ML-r2SCAN with HSE06 band edges predicts that Mn_In in In₂Si₂O₇ [C2/m] (in the growth environment that most promotes this defect) (remark: further charges may be stable) has a defect formation energy E^f for a mid-gap Fermi level of 0.62 eV.
ML-DD-RSH-CAM gives N_Te in AgCd₂AlTe₄ [I4̄2m] (remark: further charges may be stable) a (−1/0) thermodynamic transition level above the valence band edge of 0.10 eV.